Machine-learning estimates, not calculations

Compound  Theory  Remark  Ideal work of separation [J m⁻²]
rock-salt HgPo(100)/α-Ti3SiC2(10-12) junction  ML-estimated r2SCAN+rVV10  -  1.5
hexagonal Zr5Si3(10-10)/perovskite PrScO3(001) junction  ML-estimated r2SCAN+rVV10  this method failed a lab check: work of separation  2.44
Pm-3m TiIr3(100) on P63/mmc Zr(0001)  ML-estimated r2SCAN+rVV10  -  6.31
hexagonal PtSb(10-10)/tetragonal SrMoO4(101) junction  ML-estimated r2SCAN+rVV10  this method failed a lab check: work of separation  0.32
cubic RhSi(110)/cubic ThN(110) junction  ML-estimated r2SCAN+rVV10  -  2.48
Pnma Pt3Ge2(001) on C2/m AlNbO4(001)  ML-estimated r2SCAN+rVV10  this method failed a lab check: work of separation  0.43
hexagonal Nb2AlC(0001)/fluorite CaF2(110) junction  ML-estimated r2SCAN+rVV10  this method failed a lab check: work of separation  0.88
orthorhombic SrRuO3(010)/cubic VN(100) junction  ML-estimated r2SCAN+rVV10  -  4.24